Estimated by a model fitted to DFT

{"compound": "3C-SiC", "system": "substitutional Zn on the Si sublattice diffusing with a Si vacancy in the 0 charge state", "method": "ML-estimated HSE06", "migration energy [eV]": 4.74}